{"compound": "CdZrTi2O7", "space_group": "C2", "method": "ML-r²SCAN", "mean sound speed [km/s]": 3.35}
{"compound": "Sc2U3Co3B13", "space_group": "P1", "method": "ML-r²SCAN", "mean sound speed [km/s]": 4.69}
{"compound": "Hf5In2Al", "space_group": "I4/mmm", "method": "ML-r²SCAN", "mean sound speed [km/s]": 2.40}
{"compound": "CeMnRhGe2", "space_group": "I-4m2", "method": "ML-r²SCAN", "mean sound speed [km/s]": 3.09}
{"compound": "ScW2Al", "space_group": "Amm2", "method": "ML-r²SCAN", "mean sound speed [km/s]": 3.09}
{"compound": "InGeF7", "space_group": "P21", "method": "ML-r²SCAN", "mean sound speed [km/s]": 3.20}
{"compound": "RaIn2Po4", "space_group": "I422", "method": "ML-r²SCAN", "mean sound speed [km/s]": 1.45}
{"compound": "ScRh2Sn2", "space_group": "I4/mmm", "method": "ML-r²SCAN", "mean sound speed [km/s]": 2.08}
{"compound": "CaY2F8", "space_group": "C2/m", "method": "ML-r²SCAN", "mean sound speed [km/s]": 3.34}
{"compound": "ScNi2RhN", "space_group": "P4/mmm", "method": "ML-r²SCAN", "mean sound speed [km/s]": 3.36}
{"compound": "Nd5Bi3", "space_group": "P63/mcm", "method": "ML-r2SCAN+rVV10", "mean sound speed [km/s]": 2.16}
{"compound": "BiCuSrTe3", "space_group": "P21/m", "method": "ML-r2SCAN+rVV10", "mean sound speed [km/s]": 1.92}
{"compound": "Sr2TlF6", "space_group": "P-1", "method": "ML-r²SCAN", "mean sound speed [km/s]": 2.51}
{"compound": "Mg2Co6C", "space_group": "Fm-3m", "method": "ML-r²SCAN", "mean sound speed [km/s]": 3.69}
{"compound": "TmMg2Pt2", "space_group": "I4/mmm", "method": "ML-r²SCAN", "mean sound speed [km/s]": 1.81}
{"compound": "YbZnSn", "space_group": "P-62m", "method": "ML-r²SCAN", "mean sound speed [km/s]": 2.38}
{"compound": "CaRh", "space_group": "P63/mmc", "method": "ML-r²SCAN", "mean sound speed [km/s]": 2.75}
{"compound": "Ba2Mn3Ga2P2O14", "space_group": "P-1", "method": "ML-r²SCAN", "mean sound speed [km/s]": 3.09}
{"compound": "Mn3VGa2C2", "space_group": "P3m1", "method": "ML-r²SCAN", "mean sound speed [km/s]": 4.37}
{"compound": "MnNb2O6", "space_group": "C2/c", "method": "ML-r2SCAN+U", "mean sound speed [km/s]": 3.45}
{"compound": "Sr2MgAl3Ge4", "space_group": "P-4m2", "method": "ML-r²SCAN", "mean sound speed [km/s]": 2.70}
{"compound": "Cu5Ge2Se7", "space_group": "P4", "method": "ML-r²SCAN", "mean sound speed [km/s]": 2.41}
{"compound": "Hf2FeOs", "space_group": "Fm-3m", "method": "ML-r²SCAN", "mean sound speed [km/s]": 2.90}
{"compound": "Ba4AgIn2", "space_group": "I4/mmm", "method": "ML-r²SCAN", "mean sound speed [km/s]": 1.58}